Q: What does ML-r2SCAN give for cubic GdW₂O₆N (Pa3̄)?
A: The electronic dielectric permittivity εel (r2SCAN meta-GGA) is 3.10.

Q: What does ML-r2SCAN give for monoclinic PbBi₂TeSe₃ (Pm)?
A: The electronic dielectric permittivity εel (r2SCAN meta-GGA) is 18.2.